R-3m SrSn2As2(0001) on Pca21 HfO2(110)
functional: ML-r2SCAN+rVV10 with HSE06 band edges
remark: this method failed a lab check
n-type SBH: 2.46 eV

P63/mmc Ti2InN(0001) on Pm-3m KHgF3(110)
functional: ML-r2SCAN+rVV10 with HSE06 band edges
remark: this method failed a lab check
n-type SBH: 0.06 eV